formula & space group & case & theory & remark & result \\
\hline
Ge$_{2}$Te$_{3}$ & P-31c & copper on the germanium site (Cu$_{\mathrm{Ge}}$), optimal growth conditions for forming the defect & ML-r2SCAN+rVV10 with HSE06 band edges & further charges may be stable & formation energy (E$_{F}$ = E$_{g}$/2) 0.76 eV \\
SnO (tin oxide) & Pnma & (100) slab & ML-r2SCAN+rVV10 & - & ionization energy 5.00 eV \\